formula, symmetry, case, functional, remark, result
Ga2AsSb channel with an a-Sc0.7Ga0.3O1.5 dielectric, -, -, ML-r²SCAN with hybrid band edges, a learned potential made the glass; this method failed a lab check, electron barrier 2.1 eV
PuNBr, "C2/m, No. 12", -, ML-r²SCAN+rVV10, -, predicted band gap 0.1 eV
Pnma SrH2(001) on R-3m SrZrN2(10-14), -, -, ML-r²SCAN+rVV10 with HSE06 band edges, -, valence offset (film less substrate) -1.5 eV
bcc wolfram, -, Ag in dilute solid solution, ML-r²SCAN, -, heat of solution from its element 2.7 eV